Estimated by a model fitted to DFT

o-HfO2 (Pca21), Sc at a Hf site beside a N atom occupying an O site / ML-predicted HSE06 / charge-conserving binding energy for N_O(0) + Sc_Hf(-1) → N_O–Sc_Hf(-1): -0.05 eV
cuprite Cu2O, B interstitial in charge state +3 / surrogate r2SCAN / migration barrier: 0.89 eV